Estimates for ideal, clean interfaces

* cubic LuPd(110) on a hexagonal Nb4AlC3(0001) substrate: surrogate r2SCAN+rVV10 interfacial work of separation 3.4 J m⁻²
* cubic ZnAl2O4(100) on a tetragonal HfO2(001) substrate: surrogate r2SCAN+rVV10 interfacial work of separation 3 J m⁻²
* hexagonal Mg(0001) on an orthorhombic AlInN2(010) [wurtzite (10-10)] substrate: surrogate r2SCAN+rVV10 (remark: this method failed a lab check: work of separation) interfacial work of separation 2.2 J m⁻²
* monoclinic Nb2Se3(10-1) on an orthorhombic TiSi(210) substrate: surrogate r2SCAN+rVV10 interfacial work of separation 0.9 J m⁻²